These calculated values have been blurred a little, so none is exact

Task: estimate the approximate HSE06 result for La on the Hf sublattice paired with W occupying one Hf site at nearest-neighbour distance in Hf0.5Zr0.5O2 in hafnia's polar orthorhombic form, with Hf and Zr in alternate (001) planes (remark: some electrons of La_Hf–W_Hf(-4) may be the host's own; some electrons of La_Hf–W_Hf(-5) may be the host's own; La_Hf–W_Hf(-5) may not be converged).
Answer: -4/-5 charge-state transition energy above the VBM 4.53 eV

Q: What does approximate r2SCAN give for interstitial S with charge -2 in zircon, ZrSiO4 (remark: In r2SCAN a form with the displaced host atom further from the guest, or the host further rearranged, lies up to 0.7 eV below the lowest compact form)?
A: The migration barrier (along [0 0 1]) is 0.26 eV.

Task: estimate the approximate HSE06 result for Hf occupying one Al site immediately neighbouring the Hf-on-Al substitution in θ-Al2O3 (remark: the host may rearrange around Hf_Al–Hf_Al(-1); the host may rearrange around Hf_Al–Hf_Al(-2)).
Answer: transition level for -1/-2 relative to the VBM 5.79 eV

Q: What does approximate HSE06 give for a complex of a nitrogen atom occupying a phosphorus site and oxygen at a phosphorus site in zinc-blende GaP (F-43m)?
A: The (+1/0) level measured from the valence band maximum is 0.98 eV.

Q: What does approximate r2SCAN give for Nb_Co bound to a nearest-neighbour Co vacancy in Co (P63/mmc) (hcp)?
A: The migration barrier (in all three dimensions) is 0.96 eV.

Task: estimate the approximate HSE06 result for Sc on Hf's site next to Sc on Hf's site in polar orthorhombic HfO2.
Answer: binding energy, neutral complex from neutral partners 0.99 eV

Q: What does approximate HSE06 give for the V_C-H_i complex in 4H-SiC (P63mc)?
A: The charge-conserving binding energy for v_C(+2) + H_i(+1) → v_C–H_i(+3) is 1.02 eV.

Task: estimate the approximate HSE06 result for a Zn_Ga substitution paired with an extra, interstitial hydrogen atom in zinc-blende GaSb (F-43m) (remark: the host may rearrange around H_i(-1)).
Answer: Fermi-level-dependent binding energy at the conduction band's bottom 0.15 eV

Task: estimate the approximate HSE06 result for C in place of one Ga atom beside a C atom occupying a Ga site in wurtzite GaN.
Answer: binding energy (positive if they attract) (C_Ga(+1) + C_Ga(+1) + e⁻ → C_Ga–C_Ga(+1)) 1.59 eV

Task: estimate the approximate HSE06 result for the Al_Ge substitutional defect directly beside a vacancy on the Ge sublattice in germanium (remark: Al_Ge–v_Ge(-2) may not be converged).
Answer: binding energy (positive if they attract) (Al_Ge(-1) + v_Ge(-1) → Al_Ge–v_Ge(-2)) 0.93 eV

Task: estimate the approximate HSE06 result for C on Si's site next to interstitial Na in α-quartz SiO2 (P3221) (remark: C_Si–Na_i can rearrange into a lower defect).
Answer: thermodynamic charge transition level (+1/0) from the valence band 6.19 eV

Q: What does approximate HSE06 give for a nearest-neighbor pair of chlorine replacing an oxygen atom and substitutional aluminum on the zinc sublattice in wurtzite ZnO?
A: The binding energy when E_F lies at the conduction band's bottom is -0.79 eV.

Q: What does approximate HSE06 give for a complex of substitutional C on the O site and C substituting for O at nearest-neighbour separation in bixbyite In2O3 (Ia-3) (remark: C_O–C_O(+6) may not be converged; a level of C_O–C_O may be missing)?
A: The thermodynamic charge transition level (+6/+4) from the valence band is 0.59 eV.

Task: estimate the approximate HSE06 result for a H atom at an interstitial site beside a H atom at an interstitial site in wurtzite AlN.
Answer: binding energy (positive if they attract) (between neutral defects) 3.05 eV

Task: estimate the approximate HSE06 result for a complex of N in place of one O atom and a F atom at an interstitial site in baddeleyite (ZrO2) (remark: N_O–F_i(+6) can rearrange into a lower defect; the host may rearrange around N_O–F_i(+6); N_O–F_i(+6) may not be converged; N_O–F_i can rearrange into a lower defect; F_i(+1) can rearrange into a lower defect; F_i can rearrange into a lower defect).
Answer: complex binding energy with E_F at the host's own trapped hole's level 1.63 eV

Task: estimate the approximate HSE06 result for Sb(i), q = +3 in LiTaO3 (R3c) (rhombohedral).
Answer: activation energy for migration (within the (0 0 1) plane) 4.1 eV

Q: What does approximate HSE06 give for a nearest-neighbor pair of substitutional S on the O sublattice and substitutional Li on the Ga sublattice in beta-Ga2O3 (C2/m)?
A: The energy of the +2/0 transition above the valence band top is 2.52 eV.

Task: estimate the approximate HSE06 result for the P_Te-V_Te pair in zinc-blende CdTe (F-43m) (remark: the host may rearrange around P_Te–v_Te(-1)).
Answer: +1/-1 charge-state transition energy above the VBM 1.29 eV

Task: estimate the approximate HSE06 result for the B_Si-O_i complex in zinc-blende SiGe (an ordered alloy) (remark: B_Si(-1) can rearrange into a lower defect).
Answer: equilibrium binding energy at the valence band's top 0.15 eV

Q: What does approximate HSE06 give for S on N's site next to a vacancy of N in cubic BN (remark: S_N–v_N(-2) can rearrange into a lower defect; S_N–v_N(-2) has rearranged away from the named sites; S_N–v_N can rearrange into a lower defect; v_N can rearrange into a lower defect)?
A: The binding energy for S_N(+1) + v_N(-1) + 2 e⁻ → S_N–v_N(-2) is 4.19 eV.

Q: What does approximate HSE06 give for one Zn atom in place of a host Si atom and a single O interstitial on neighbouring sites in diamond cubic Si (Fd-3m)?
A: The equilibrium binding energy at mid-gap is 0.42 eV.

Task: estimate the approximate HSE06 result for Pt migration by the interstitial mechanism in YOF (R-3m) (rhombohedral, charge +2) (remark: In r2SCAN the search met a form with two or more host atoms on other elements' sites, 2.5 eV under the path's top; The r2SCAN search in 96 sites also met a path whose top is at only about 2.0 eV).
Answer: migration barrier (within the (0 0 1) plane) 2.84 eV

Task: estimate the approximate HSE06 result for mobile interstitial Sb in the -1 charge state in litharge-type SnO.
Answer: hopping barrier for long-range diffusion (within the (0 0 1) plane) 0.73 eV

Task: estimate the approximate HSE06 result for a V_Sn vacancy beside Sb on the Sn site in rutile SnO2 (P42/mnm) (remark: Sb_Sn–v_Sn can rearrange into a lower defect; v_Sn(-4) may not be converged; v_Sn can rearrange into a lower defect).
Answer: stabilization energy of the pair in Sb_Sn(+1) + v_Sn(-4) → Sb_Sn–v_Sn(-3) 1.96 eV